Estimates from a network trained on simulations for materials that may not exist (not calculations):

- Y₃Ni₂Si₃ in Cmcm, No. 63, neutral point defect V_Si, under silicon-rich conditions: ML-r2SCAN meta-GGA defect formation energy (no ionic relaxation) 3.18 eV
- YAuSi in Imma, No. 74: ML-r2SCAN meta-GGA product of electrical resistivity ρ and carrier mean free path λ 20.9 ×10⁻¹⁶ Ω m²
- GdPdPt2 in P3m1: ML-r2SCAN meta-GGA calculated density 15.0 g/cc
- ordered CuIn₀.₅Ga₀.₅TeB in C2, No. 5: ML-r2SCAN+rVV10 and r2SCAN energy harvesting figure of merit in the optimum orientation 0.76 GPa
- Sr₁₅AgCu₈O₂₄ in C2, No. 5: ML-r2SCAN+U highest spin moment in any atom-centred sphere 0.54 μB
- Hf₂Ta₄Ti₂N₅ in P6̄m2, No. 187: ML-r2SCAN meta-GGA r.m.s. Fermi speed 3.62 ×10⁵ m/s
- Ca₃MoO₆ in R3̄, No. 148: ML-r2SCAN meta-GGA estimated volume deformation potential of the minimum direct band gap -1.73 eV
- Sn4SeP2S in P2/m: ML-r2SCAN meta-GGA interband ε_2 at 5 eV 4.50